Machine-learning estimates, not calculations

At the surrogate HSE06 level, the nearest-neighbour configuration of the La-on-Hf substitution and the V_Hf defect in monoclinic HfO2 shows a binding energy in the neutral charge state of 1.35 eV.